Machine-learning estimates for known or invented materials (not calculations):

KRb2NaLi2Sb2 (space group I4mm) | ML-r2SCAN+rVV10 | electron mass (along c) 0.212 m_e
In2S5 (space group I4/m) | ML-r2SCAN+rVV10 | electron mass (along c) 0.35 m_e